# Values estimated by a neural network for materials that may not exist (not calculations)

Formula & Symmetry & Theory & C$_{12}$ [GPa] \\
\hline
Y$_{2}$PtAl$_{8}$ & P4/mmm & ML-r2SCAN meta-GGA & 33 \\
Pd$_{3}$CuGa & Cmcm & ML-r2SCAN meta-GGA & 159 \\
Y$_{3}$MnAlO$_{7}$ & I-42m & ML-r2SCAN meta-GGA & 108 \\
Mg2Ni3Ga & P63/mmc & ML-r2SCAN meta-GGA & 77 \\
Rb$_{6}$Al$_{3}$Sb$_{3}$P$_{2}$ & I4$_{1}$cd & ML-r2SCAN+rVV10 and r2SCAN & 13 \\
CaYMg2Au4 & P4/mmm & ML-r2SCAN meta-GGA & 59 \\
Sr$_{2}$Be$_{3}$Sc$_{2}$B$_{2}$O$_{11}$ & I-4m2 & ML-r2SCAN meta-GGA & 100 \\
LaMgB$_{3}$O$_{7}$ & Cmme & ML-r2SCAN+U & 109 \\
HoEuP & P6$_{3}$mc & ML-r2SCAN meta-GGA & 35 \\
B8C3N4 & R-3m & ML-r2SCAN meta-GGA & 125 \\
MnP$_{2}$O$_{5}$ & Cmcm & ML-r2SCAN+U & 61 \\
Ba2MnRuO6 & I4/m & ML-r2SCAN+U & 93 \\
Hf$_{4}$ZnC$_{2}$Sb & P-6m2 & ML-r2SCAN meta-GGA & 99 \\
Na3Mn6Be10N17 & P-62m & ML-r2SCAN meta-GGA & 92 \\
ScCoN & P4/mmm & ML-r2SCAN meta-GGA & 107 \\
YNi$_{2}$Cu$_{2}$Zn & Cmmm & ML-r2SCAN meta-GGA & 91 \\